According to ML-HSE06, the (001) surface plane of K5LaBi4Te10 (I41/a) (from the bulk band edges) has an ionization energy of 5.01 eV.
According to ML-HSE06, the (001) surface plane of PtCu2O2 (I41/amd) (from the bulk band edges) has an ionization energy of 5.93 eV.
At the ML-r2SCAN level, the (001) surface plane of Ni2P2O7 (C2/c) (from the bulk band edges) shows an ionization energy of 8.02 eV.
At the ML-r2SCAN level, the (0001) surface plane of La2OSeCl2 (R-3m) (from the bulk band edges) shows an ionization energy of 6.61 eV.
At the ML-r2SCAN level, the (101) surface plane of K2PtH4 (P42/mnm) (from the bulk band edges) shows an ionization energy of 4.55 eV.
At the ML-HSE06 level, the (0001) surface plane of Bi2Te3 (P-3m1) (from the bulk band edges) shows an ionization energy of 5.41 eV.
At the ML-r2SCAN level, the (112) surface of Ba2GaN2H (Pnma) (from the bulk band edges) shows an ionization energy of 2.99 eV.
According to ML-r2SCAN, the (001) surface plane of Ga7SbSe20 (Cm) (from the bulk band edges) has an ionization energy of 5.43 eV.
According to ML-HSE06, the (001) surface plane of AgInTe2 (I-42d) (from the bulk band edges) has an ionization energy of 5.28 eV.
According to ML-HSE06, the (001) surface plane of RuSb2 (Pnnm) (from the bulk band edges) has an ionization energy of 4.55 eV.
According to ML-HSE06, the (010) surface plane of CaTa2O6 (C2/m) (from the bulk band edges) has an ionization energy of 8.07 eV.
At the ML-r2SCAN level, the (100) surface of CaTi2O5 (Cmcm) (from the bulk band edges) shows an ionization energy of 6.12 eV.
At the ML-r2SCAN level, the (001) surface plane of Ca8Gd3Y2Ta3O23 (P21) (from the bulk band edges) shows an ionization energy of 4.87 eV.
According to ML-r2SCAN, the (100) surface plane of Zn2AlS2N (Cmc21) (from the bulk band edges) has an ionization energy of 6.28 eV.
According to ML-HSE06, the (010) surface plane of GeB4O7 (P2/c) (from the bulk band edges) has an ionization energy of 7.26 eV.
According to ML-r2SCAN+rVV10, the (10-14) surface plane of SiSeTe3 (R-3) (from the bulk band edges) has an ionization energy of 5.20 eV.
At the ML-r2SCAN level, the (0001) surface plane of SrSnIrO6 (P-31c) (from the bulk band edges) shows an ionization energy of 4.01 eV.
According to ML-HSE06, the (001) surface of TlPO4 (P-1) (from the bulk band edges) has an ionization energy of 8.82 eV.
According to ML-HSE06, the (100) surface plane of C17H17FO2 (P-1) (from the bulk band edges) has an ionization energy of 5.85 eV.
According to ML-HSE06, the (10-2) surface plane of MnSnF4 (P-1) (from the bulk band edges) has an ionization energy of 6.49 eV.
According to ML-HSE06, the (1-11) surface plane of Ba6Lu4Zr9U2O36 (P-1) (from the bulk band edges) has an ionization energy of 6.82 eV.
At the ML-r2SCAN+rVV10 level, the (010) surface plane of Sc3AsSe2S (Pmn21) (from the bulk band edges) shows an ionization energy of 5.15 eV.
At the ML-HSE06 level, the (010) surface plane of Be4SeS3 (Cm) (from the bulk band edges) shows an ionization energy of 6.66 eV.
At the ML-r2SCAN level, the (11-1) surface plane of NaY(SO4)2 (C2) (from the bulk band edges) shows an ionization energy of 8.15 eV.